Estimates, from a fitted model

Columns: ML-estimated phonon thermal conductivity [W m⁻¹ K⁻¹]; ML-estimated mean atomic volume [Å³]; ML-estimated thermal conductivity [W/(m K)]; ML-estimated formation enthalpy [eV atom⁻¹]; ML-estimated Debye temperature [K]
CoSb2Se = 4.50 21.5 4.58 -0.29 290
Ge3Sb6Mo2Se16 = 0.79 25.0 0.78 -0.34 200
MgZr(NiSb)2 = 3.48 18.51 3.43 -0.69 340
Ba5Ga2Sb6 = 0.78 36.1 0.91 -1.0 190
C2K2OBr = 1.02 22.4 1.36 -1.1 220
Lu2Se3 = 3.84 27.0 3.08 -2.0 220
Zr0.08V0.92Si2 = 12.2 13.09 16.1 -0.43 750
CsAuS3 = 0.95 28.6 0.83 -0.54 140
ScAsPd (#62) = 5.2 16.97 3.72 -1.2 330
Sr0.94Rh3.92Ir0.08Sb12.08 = 2.12 24.0 2.17 -0.42 250
Cu3GeSe4 = 3.59 21.2 5.1 -0.28 250
BeSnP2 = 27.9 19.68 19.3 -0.28 440
Ag0.94Cs0.06BiS2 = 0.59 23.5 0.395 -0.29 180
Re4(As2Se)3 = 7.7 18.95 6.6 -0.24 270
Ba0.92Fe3.68Ni0.32Sb12.04 = 1.66 23.0 1.57 -0.21 290
NiSi0.92Ge0.08 (P213) = 2.70 11.70 20.7 -0.42 420
MgTi(CoSb)2 = 3.53 17.74 10.5 -0.45 350
Sr5In2S6 = 1.72 27.5 1.30 -1.9 260
BiSb2Te = 0.78 31.8 0.81 -0.12 170
Sb6RuAu = 1.15 25.5 1.39 -0.14 210
Tl2ZnTe4Ge = 0.397 30.2 0.53 -0.32 140
Cu3C9S22 (P-3) = 1.79 22.2 2.95 0.11 210
TiCo2In = 14.1 13.90 27.7 -0.35 390
K4Zn13Ge3As14 = 1.52 22.7 1.60 -0.36 240